Estimated by a model fitted to DFT

We ran ML-predicted r²SCAN+rVV10 on a face-centered cubic Pt(110)/orthorhombic Na2PtO2(010) stack (remark: this method failed a lab check: work of separation) and found that its work of separation is 1.68 J/m².
When a tetragonal MnGa(001)/orthorhombic Ag3Sn(100) stack is calculated with ML-predicted r²SCAN+rVV10, the work of separation is 2.53 J/m².
When P63/mcm Nb5N6(10-10) on Fm-3m LiBr(100) is calculated with ML-predicted r²SCAN+rVV10 (remark: this method failed a lab check: work of separation), the work of separation is 0.97 J/m².
When a tetragonal CuInSe2(110)/chalcopyrite MgGeAs2(110) stack is calculated with ML-predicted r²SCAN+rVV10, the work of separation is 1.26 J/m².
We ran ML-predicted r²SCAN+rVV10 on the interface between CoAl(110) and SrMoO4(112) (remark: this method failed a lab check: a work of adhesion's change between two substrates) and found that its work of separation is 0.87 J/m².
When a tetragonal Cu2HgSiTe4(001)/orthorhombic RbO(001) stack is calculated with ML-predicted r²SCAN+rVV10, the work of separation is 0.29 J/m².
We ran ML-predicted r²SCAN+rVV10 on Fm-3m Rh(110) on P-4m2 HgCdTe2(100) [zincblende (110)] (remark: this method failed a lab check: work of separation) and found that its work of separation is 2.39 J/m².
When P63mc CdSe(0001)A on P63/mmc WSe2(0001) is calculated with ML-predicted r²SCAN+rVV10, the work of separation is 0.25 J/m².
When CuZn(110) on HfN(110) (rock salt structure) is calculated with ML-predicted r²SCAN+rVV10 (remark: this method has passed no lab check, and failed one on pairs that react), the work of separation is 2.76 J/m².
We ran ML-predicted r²SCAN+rVV10 on CuZn(110) on CaSnO3(001) (orthorhombic perovskite structure) (remark: this method failed a lab check: a work of adhesion's change between two substrates) and found that its work of separation is 1.22 J/m².
When R-3m KErS2(0001) on Fm-3m Na2Se(111) is calculated with ML-predicted r²SCAN+rVV10, the work of separation is 0.49 J/m².
When R-3m YOF(0001) on P63/mmc MoSe2(0001) is calculated with ML-predicted r²SCAN+rVV10, the work of separation is 0.3 J/m².
We ran ML-predicted r²SCAN+rVV10 on a L12 TmIn3(100)/half-Heusler YPtSb(100) stack (remark: this method failed a lab check: work of separation) and found that its work of separation is 2.16 J/m².
We ran ML-predicted r²SCAN+rVV10 on a monoclinic TiO(20-1)/B2 LiTl(100) stack and found that its work of separation is 1.27 J/m².
When the interface between NiAl(110) and rutile-type GeO2(110) is calculated with ML-predicted r²SCAN+rVV10 (remark: this method failed a lab check: a work of adhesion's change between two substrates), the work of separation is 1.43 J/m².
We ran ML-predicted r²SCAN+rVV10 on P63/mmc MnAs(10-10) on P4/mmm CoPt(101) and found that its work of separation is 2.41 J/m².
We ran ML-predicted r²SCAN+rVV10 on P42/n Hf3Ge(100) on Pm-3m ScRh3(100) and found that its work of separation is 5.44 J/m².
We ran ML-predicted r²SCAN+rVV10 on a monoclinic TaS3(10-2)/tetragonal TaAs(001) stack and found that its work of separation is 2.56 J/m².
When a face-centered cubic Ni(100)/tetragonal ZrS(001) stack is calculated with ML-predicted r²SCAN+rVV10, the work of separation is 2.53 J/m².
When an orthorhombic CoGe2(110)/tetragonal Sr2Nb5O9(001) stack is calculated with ML-predicted r²SCAN+rVV10, the work of separation is 1.75 J/m².
We ran ML-predicted r²SCAN+rVV10 on a tetragonal V3B2(201)/hexagonal TaS2(0001) stack and found that its work of separation is 2.18 J/m².
We ran ML-predicted r²SCAN+rVV10 on an orthorhombic CuTe(001)/monoclinic MoO2(100) stack and found that its work of separation is 0.44 J/m².
When a cubic YB6(110)/cubic RuSi(110) stack is calculated with ML-predicted r²SCAN+rVV10 (remark: this method failed a lab check: work of separation), the work of separation is 2.96 J/m².
We ran ML-predicted r²SCAN+rVV10 on a cubic Cu3Au(100)/tetragonal Pd4S(110) stack and found that its work of separation is 3.47 J/m².
We ran ML-predicted r²SCAN+rVV10 on Pm-3m Ca3SnO(110) on F-43m CdTe(110) and found that its work of separation is 1.42 J/m².
We ran ML-predicted r²SCAN+rVV10 on a double perovskite Ca3WO6(001)/tetragonal AgAuF4(100) stack and found that its work of separation is 1.72 J/m².
We ran ML-predicted r²SCAN+rVV10 on a tetragonal ScPO4(110)/tetragonal CsN3(112) stack and found that its work of separation is 0.7 J/m².
We ran ML-predicted r²SCAN+rVV10 on F-43m InSb(110) on Pnma YF3(111) and found that its work of separation is 0.46 J/m².
When a trigonal CaMg2As2(0001)/trigonal BaMg2Sb2(0001) stack is calculated with ML-predicted r²SCAN+rVV10, the work of separation is 0.87 J/m².
When P-421m BaTe3(101) on R-3m Ba2PCl(0001) is calculated with ML-predicted r²SCAN+rVV10, the work of separation is 0.47 J/m².
When a TaN(11-20) (P-62m)/tetragonal CoPt(001) stack is calculated with ML-predicted r²SCAN+rVV10, the work of separation is 3.46 J/m².
We ran ML-predicted r²SCAN+rVV10 on a hexagonal Ti(0001)/Co2Si-type Ni2Ge(101) stack and found that its work of separation is 4.48 J/m².